Properties predicted by machine learning (not calculations):

Task: estimate the ML-r²SCAN+SOC result for rhombohedral Ga2H8N2O3Se (R-3m).
Answer: valence-band spin splitting 0.0 meV

Task: estimate the ML-r²SCAN+SOC result for ThNBr (Pmmn).
Answer: valence-band spin splitting 0.0 meV